Estimated by a model fitted to DFT

Compound	Method	Remark	Work of separation W$_{sep}$ [J m-2]
hexagonal LaZn$_5$(10$\bar{1}$0) grown on hexagonal Pm(0001)	surrogate r²SCAN+rVV10	-	2.54
P4/mbm YB4(100) on Pm-3m RuAl(110)	surrogate r²SCAN+rVV10	-	3.04
Fm-3m LiF(100) on Fm-3m MgS(100)	surrogate r²SCAN+rVV10	-	0.36
P63/mmc Sr(10-11) on I4/mcm CuAl2(110)	surrogate r²SCAN+rVV10	-	1.8
cubic V$_3$Si(110) grown on scheelite-type ZrGeO$_4$(001)	surrogate r²SCAN+rVV10	this method failed a lab check: work of separation	2.63
fcc Al(100) grown on tetragonal K$_2$PdCl$_4$(100)	surrogate r²SCAN+rVV10	this method failed a lab check: work of separation	0.21
Fm-3m NdTe(100) on Pm-3m YbIn(110)	surrogate r²SCAN+rVV10	-	1.08
bcc Cs(110) grown on orthorhombic BaH$_2$(001)	surrogate r²SCAN+rVV10	this method failed a lab check: work of separation	0.26
I4/mmm Pt2Si(112) on Pnma YScO3(100)	surrogate r²SCAN+rVV10	this method failed a lab check: work of separation	1.63
bcc Nb(111) grown on cubic Ge(110)	surrogate r²SCAN+rVV10	this method failed a lab check: work of separation	3.79
bcc Li(111) grown on cubic SrPd$_2$(111)	surrogate r²SCAN+rVV10	-	1.76
orthorhombic CuSbS$_2$(001) grown on orthorhombic Sr$_3$Sn$_2$O$_7$(100)	surrogate r²SCAN+rVV10	-	0.6
tetragonal WSi$_2$(110) grown on tetragonal AgGaS$_2$(110)	surrogate r²SCAN+rVV10	this method failed a lab check: work of separation	1.36
orthorhombic PtGe$_2$(110) grown on perovskite Ti$_3$AlC(100)	surrogate r²SCAN+rVV10	-	2.58
tetragonal Zr$_2$Ni(211) grown on L12 Ni$_3$Si(110)	surrogate r²SCAN+rVV10	-	4.84
Li$_3$PO$_4$(110) with a Sb(0001) overlayer	surrogate r²SCAN+rVV10	this method failed a lab check: a work of adhesion's change between two substrates	0.24